Formula & Method & Remark & Result \\
\hline
GaSb/In$_x$Al$_{1-x}$As (x = 0.3125) heterojunction, (001) orientation, at the in-plane lattice constant of In$_{0.6}$Ga$_{0.4}$As & ML-HSE06 with spin–orbit coupling & this method failed a lab check & hole barrier from GaSb into In$_{0.3125}$Al$_{0.6875}$As 1.1 eV \\
Al0.8125Ga0.1875As/Ge on Zn0.875Cd0.125Se(001) & ML-HSE06 with spin–orbit coupling & this method failed a lab check & hole barrier from Al$_{0.8125}$Ga$_{0.1875}$As into Ge -1.1 eV \\
Si$_{1-x}$Ge$_x$ (x = 0.125)/In$_{0.5}$Al$_{0.125}$Ga$_{0.375}$As$_{0.125}$Sb$_{0.875}$ heterojunction, (110) orientation, at the in-plane lattice constant of GaAs & ML-HSE06 with spin–orbit coupling & this method failed a lab check & hole barrier from Si$_{0.875}$Ge$_{0.125}$ into In$_{0.5}$Al$_{0.125}$Ga$_{0.375}$As$_{0.125}$Sb$_{0.875}$ -1.1 eV \\
Zn0.25Cd0.75Se/In0.25Al0.75Sb on GaSb(001) & ML-HSE06 with spin–orbit coupling & this method failed a lab check & hole barrier from Zn$_{0.25}$Cd$_{0.75}$Se into In$_{0.25}$Al$_{0.75}$Sb -1.2 eV \\